Approximate values from a learned model for real and hypothetical materials (not simulated directly)

ML-r2SCAN run on Pb3Nb/a-SiO2 stack (remark: a learned potential made the glass) finished: ideal work of separation with unrelaxed surfaces = 0.0 J/m2
ML-r2SCAN run on largely disordered La3Hf/a-HfO2 stack (remark: a learned potential made the glass) finished: ideal work of separation with unrelaxed surfaces = 3.6 J/m2
ML-r2SCAN run on largely disordered TcSr/a-Al2O3 stack (remark: a learned potential made the glass) finished: ideal work of separation with unrelaxed surfaces = 2.9 J/m2
ML-r2SCAN run on crystalline Be3Ta/a-SiO2 stack (remark: a learned potential made the glass) finished: ideal work of separation with unrelaxed surfaces = 2.5 J/m2
ML-r2SCAN run on crystalline TaZrN2/a-HfO2 stack (remark: a learned potential made the glass) finished: ideal work of separation with unrelaxed surfaces = 1.2 J/m2
ML-r2SCAN run on Lu3Si/a-Al2O3 stack (remark: a learned potential made the glass) finished: ideal work of separation with unrelaxed surfaces = 3.8 J/m2
ML-r2SCAN run on Ti3Pt on amorphous HfO2 with 7 O/nm² between them (remark: a learned potential made the glass) finished: ideal work of separation with unrelaxed surfaces = 3.8 J/m2
ML-r2SCAN run on V3Be/a-SiO2 stack (remark: a learned potential made the glass) finished: ideal work of separation with unrelaxed surfaces = 2.4 J/m2
ML-r2SCAN run on largely disordered NbPb/a-HfSiO4 stack (remark: a learned potential made the glass) finished: ideal work of separation with unrelaxed surfaces = 0.3 J/m2
ML-r2SCAN run on GaW on amorphous HfO2 (remark: a learned potential made the glass) finished: ideal work of separation with unrelaxed surfaces = 0.9 J/m2
ML-r2SCAN run on BiY/a-Al2O3 stack (remark: a learned potential made the glass) finished: ideal work of separation with unrelaxed surfaces = 1.5 J/m2
ML-r2SCAN run on Sr3Ru/a-HfSiO4 stack (remark: a learned potential made the glass) finished: ideal work of separation with unrelaxed surfaces = 2.4 J/m2
ML-r2SCAN run on Ta3Ti/a-ZrO2 stack (remark: a learned potential made the glass) finished: ideal work of separation with unrelaxed surfaces = 4.0 J/m2
ML-r2SCAN run on AgRe/a-Al2O3 stack (remark: a learned potential made the glass) finished: ideal work of separation with unrelaxed surfaces = 0.6 J/m2
ML-r2SCAN run on Zn3Bi on amorphous SiO2 (remark: a learned potential made the glass) finished: ideal work of separation with unrelaxed surfaces = 0.1 J/m2
ML-r2SCAN run on RuY/a-Al2O3 stack (remark: a learned potential made the glass) finished: ideal work of separation with unrelaxed surfaces = 2.8 J/m2